The numbers that follow are not calculations or measurements: all are machine-learned estimates of what the specified method would give. Some random noise has been added.

Note on the complex formed when cobalt at an interstitial site joins a vacancy with two Se on neighbouring lattice sites in diamond-cubic Ge (Fd-3m): attachment energy (one extra neutral interstitial joining a neutral cluster, positive if bound) with estimated hybrid DFT (HSE06) is 2.8 eV.
With estimated r2SCAN+rVV10, the work of separation after relaxation for Tl (0001) on Ti₂N (110) with boron at 8.6 atoms per nm² where the two meet (remark: this method has passed no lab check, and failed one on pairs that react) is about 2.0 J m-2.
With exchange and correlation described by estimated hybrid DFT (HSE06), the pair binding energy (neutral defects, positive if bound) for Zn in an interstitial position next to Sb on the O site in ceria (CeO2) is 1.2 eV.
Density functional theory with estimated r2SCAN+rVV10 puts the interfacial work of separation (both surfaces relaxed, impurity retained by the one that binds it more strongly) for a layer of Ag (001) on a substrate of Al-ended Ti₂AlC (0001) with 1.0e15 atoms/cm² of zirconium sandwiched between them (remark: this method has passed no lab check, and failed one on pairs that react) at 3.21 J m-2.
This section concerns a single P2TeV defect in diamond-cubic Ge (Fd-3m), whose vacancy-dopant cluster binding energy (amount by which the neutral cluster lies below all its isolated neutral parts) in estimated hybrid DFT (HSE06) is about 5.4 eV.
The interfacial dopant segregation energy that estimated DFT (r2SCAN) assigns to the S_i defect placed at the Mo₃Ge-on-SiGe (110) interface (remark: an idealized interface) is about -2.2 eV.
For Pt (001) on LiTaO₃ (10-10) with chlorine at 1/4 monolayer coverage trapped beneath the film (remark: not checked against measurements), the work of separation (relaxed, with the impurity staying on whichever surface gives the lower energy) at the estimated DFT (r2SCAN) level of theory is 0.1 J m-2.
Q: What is the estimated DFT (r2SCAN) minimum segregation energy (interface minus semiconductor interior, at the most favourable site) for an interstitial titanium atom at the boundary between Ge (111) and a film of Zr₂Si (remark: an idealized interface)? A: -3.1 eV.
The value we adopt for the estimated DFT (r2SCAN) interface segregation energy (lowest-energy interface site minus semiconductor bulk site) of the As_Si substitutional defect at the boundary between Si (111) and a film of Pt (remark: an idealized interface) is -0.9 eV.
Based on estimated r2SCAN+rVV10, the relaxed work of adhesion for a layer of Au (111) on a substrate of Mo-ended MoB₂ (0001) with a sheet density of 5.5e14 fluorine atoms per cm² sandwiched between them (remark: this method has passed no lab check, and failed one on pairs that react) is estimated at 1.81 J m-2.
If estimated hybrid DFT (HSE06) is used for Pt on Ge's site next to interstitial Na in diamond-cubic Ge (Fd-3m), the resulting pair binding energy for neutral defects (energy cost of separating the pair) is 1.11 eV.
For reference, the estimated hybrid DFT (HSE06) binding energy (positive if they attract) (between neutral defects) for the complex formed by Cd incorporated on the Si sublattice and Al incorporated on the Ge sublattice (CdSi–AlGe) in zinc-blende GeSi (atomically ordered alloy) is 0.36 eV.
In this work, the interfacial segregation energy for an interstitial gold atom located at the Si (110)/NbB₂ boundary (remark: an idealized interface) at the estimated DFT (r2SCAN) level is -2.5 eV.
If estimated hybrid DFT (HSE06) is used for Ge on Zn's site next to Nb on Zn's site in ZnTe (F-43m), the resulting pairing energy (neutral defects, energy cost of separating the pair) is 1.0 eV.
